Estimated by a model fitted to DFT

ML-predicted HSE06 gives one F atom in an interstitial position and one Ti atom in place of a host Al atom on neighbouring sites in θ-Al2O3 [C2/m] (remark: shallow levels aren't counted) an energy of the -1/-2 transition above the valence band top of 6.23 eV.
estimated HSE06 predicts that an interstitial Fe atom immediately neighbouring Ca at a site normally held by Ga in wurtzite GaN [P63mc] (remark: shallow levels aren't counted) has a +1/0 level, VBM-referenced of 1.49 eV.
ML-predicted HSE06 predicts that substitutional Si on the O sublattice next to Y at a Hf site in monoclinic HfO2 has an energy released by the reaction Si_O(+1) + Y_Hf(-1) → Si_O–Y_Hf(0) of 0.65 eV.
ML-HSE06 gives the Se_Si-Li_i pair in 4H-SiC [P63mc] a binding energy (Fermi level at the conduction band's bottom) of 1.15 eV.
surrogate r2SCAN predicts that Cu_i carrying total charge -1 in Si (diamond-cubic) has a migration barrier of 0.48 eV.
ML-HSE06 predicts that carbon at a nitrogen site paired with nickel in place of one aluminum atom in wurtzite AlN (remark: shallow levels aren't counted) has a -1/-2 level relative to the VBM of 2.91 eV.